Formula, Symmetry, Functional, Result
MgRe2NiBr6F6, P-1, ML-r²SCAN+U and HSE06, electronic permittivity 3.32
Y2SnTe4, R-3m, ML-r²SCANh, electronic permittivity 9.7
YNi2O6, P-1, ML-hybrid DFT (HSE06), electronic permittivity 6.14
La3YS6, R-3, ML-hybrid DFT (HSE06), electronic permittivity 5.00
Ba3Al2P4, Pnma, ML-HSEsol, electronic permittivity 7.56
CsK2Tb(PO4)2, P-3m1, "ML-HSE06, on the structure from r²SCAN", electronic permittivity in HSE06 2.61
GaAlSe3, I4_1/amd, ML-hybrid DFT (HSE06), electronic permittivity 6.25
Ba3SbI3, I4_132, ML-DFT (r2SCAN), electronic permittivity by r2SCAN 4.66
Sn2TeAt2, R-3m, ML-HSE06+D3, electronic permittivity 15.0
BaCdTi2O6, R3, ML-DFT (r2SCAN), electronic permittivity by r2SCAN 5.22
InTc3O12, Ia-3, ML-r²SCANh, electronic permittivity 2.92
Rb2KRhF6, Fm-3m, ML-DFT (r2SCAN), electronic permittivity 2.27